{"formula": "Tm4F3S3", "sg": "No. 99", "xc": "ML-DFT-r2SCAN", "volume [Å³/atom]": 17}
{"formula": "NaY2Se3O11", "sg": "No. 15", "xc": "ML-DFT-r2SCAN", "volume [Å³/atom]": 15}